Within ML-r2SCAN+rVV10, the rhombohedral Sb2Te3(0001)/orthorhombic Pb2OClF(001) interface, fit 2 (remark: this method failed a lab check) is found to have an interface separation energy of 0.27 J m-2.
Within ML-r2SCAN+rVV10, the orthorhombic PtGe(001)/rhombohedral InF3(0001) interface (remark: this method failed a lab check) is found to have an interface separation energy of 0.86 J m-2.
Within ML-r2SCAN+rVV10, the cubic SrTiO3(100)/rhombohedral LiTaO3(11-20) interface (remark: this method failed a lab check) is found to have an interface separation energy of 2.03 J m-2.
C2/m Ta2Te3(20-1) on F-43m ScPdSb(110) was studied in ML-r2SCAN+rVV10 (remark: this method failed a lab check), where its interface separation energy equals 0.72 J m-2.
the tetragonal CuMnAs(001)/monoclinic HfSe3(001) interface was studied in ML-r2SCAN+rVV10 (remark: this method failed a lab check), where its interface separation energy equals 1.52 J m-2.
Within ML-r2SCAN+rVV10, the paraelectric BaAl2O4(0001)/rhombohedral RbTbS2(10-11) interface (remark: this method failed a lab check) is found to have an interface separation energy of 0.95 J m-2.
Within ML-r2SCAN+rVV10, the hexagonal AuSn(0001)/hexagonal HfB2(0001) interface (remark: this method failed a lab check) is found to have an interface separation energy of 3.52 J m-2.
Within ML-r2SCAN+rVV10, the tetragonal Hf3Te2(001)/rhombohedral Bi2Se3(0001) interface (remark: this method failed a lab check) is found to have an interface separation energy of 0.32 J m-2.
Within ML-r2SCAN+rVV10, the orthorhombic BaSiO3(001)/tetragonal Pb2ZrTiO6(110) [perovskite (100)] interface (remark: this method failed a lab check) is found to have an interface separation energy of 1.42 J m-2.
Within ML-r2SCAN+rVV10, the hexagonal TiSe(10-10)/tetragonal ZrO2(001) interface (remark: this method failed a lab check) is found to have an interface separation energy of 1.00 J m-2.
Within ML-r2SCAN+rVV10, the body-centered tetragonal In(001)/hexagonal MoS2(0001) interface (remark: this method failed a lab check) is found to have an interface separation energy of 0.41 J m-2.
Within ML-r2SCAN+rVV10, Pa-3 MgTe2(110) on P-43m Cu3NbS4(110) (remark: this method failed a lab check) is found to have an interface separation energy of 0.75 J m-2.
Within ML-r2SCAN+rVV10, the cubic ThN(100)/cubic TmMg(110) interface (remark: this method failed a lab check) is found to have an interface separation energy of 1.93 J m-2.
Within ML-r2SCAN+rVV10, the B2 HoMg(100)/tetragonal VNi3(112) interface (remark: this method failed a lab check) is found to have an interface separation energy of 3.38 J m-2.
Within ML-r2SCAN+rVV10, the rhombohedral HgIn(10-14)/rhombohedral SnSb2Te4(0001) interface (remark: this method failed a lab check) is found to have an interface separation energy of 0.49 J m-2.
the hexagonal C(0001)/orthorhombic AlInN2(110) [wurtzite (10-10)] interface was studied in ML-r2SCAN+rVV10 (remark: this method failed a lab check), where its interface separation energy equals 0.40 J m-2.
Within ML-r2SCAN+rVV10, the hexagonal Ta2GaC(0001)/wurtz-stannite Cu2ZnSiS4(010) interface (remark: this method failed a lab check) is found to have an interface separation energy of 2.44 J m-2.
the CsCl-type NdCd(111)/cubic Si(111) interface was studied in ML-r2SCAN+rVV10 (remark: this method failed a lab check), where its interface separation energy equals 2.64 J m-2.
Within ML-r2SCAN+rVV10, the hexagonal ScAl3C3(0001)/c-BN(110) interface (remark: this method failed a lab check) is found to have an interface separation energy of 1.00 J m-2.
the CrB-type TaB(010)/cubic Si(100) interface was studied in ML-r2SCAN+rVV10 (remark: this method failed a lab check), where its interface separation energy equals 4.27 J m-2.
Within ML-r2SCAN+rVV10, the cubic MgTe2(110)/trigonal BaMg2As2(0001) interface (remark: this method failed a lab check) is found to have an interface separation energy of 0.68 J m-2.
the hexagonal NaO(10-10)/cubic Y2O3(110) interface was studied in ML-r2SCAN+rVV10 (remark: this method failed a lab check), where its interface separation energy equals 1.62 J m-2.
the cubic CoAl(110)/orthorhombic Ca2Ge(100) interface, fit 2 was studied in ML-r2SCAN+rVV10 (remark: this method failed a lab check), where its interface separation energy equals 1.49 J m-2.
the orthorhombic SrSnO3(001)/tetragonal Pb2ZrTiO6(100) [perovskite (110)] interface, fit 2 was studied in ML-r2SCAN+rVV10 (remark: this method failed a lab check), where its interface separation energy equals 3.20 J m-2.
the hexagonal WS2(0001)/cubic CoSi2(111) interface, fit 2 was studied in ML-r2SCAN+rVV10 (remark: this method failed a lab check), where its interface separation energy equals 0.38 J m-2.
Within ML-r2SCAN+rVV10, the cubic CoSi2(110)/tetragonal CuGaS2(101) interface (remark: this method failed a lab check) is found to have an interface separation energy of 1.36 J m-2.
the D022 NbGa3(101)/orthorhombic Te2SO7(110) interface was studied in ML-r2SCAN+rVV10 (remark: this method failed a lab check), where its interface separation energy equals 1.36 J m-2.
Within ML-r2SCAN+rVV10, the cubic TaC(100)/orthorhombic CoB(210) interface, fit 2 (remark: this method failed a lab check) is found to have an interface separation energy of 2.85 J m-2.
the rhombohedral Bi(0001)/trigonal SiO2(10-11) interface, fit 2 was studied in ML-r2SCAN+rVV10 (remark: this method failed a lab check), where its interface separation energy equals 0.94 J m-2.
Within ML-r2SCAN+rVV10, the tetragonal NbPd3(001)/cubic PbSe(111) interface (remark: this method failed a lab check) is found to have an interface separation energy of 1.83 J m-2.
the tetragonal Cu2CdSnS4(001)/monoclinic Al2O3(100) interface was studied in ML-r2SCAN+rVV10 (remark: this method failed a lab check), where its interface separation energy equals 0.45 J m-2.
the InSe(0001) [P63/mmc]/cubic C(111) interface was studied in ML-r2SCAN+rVV10 (remark: this method failed a lab check), where its interface separation energy equals 0.92 J m-2.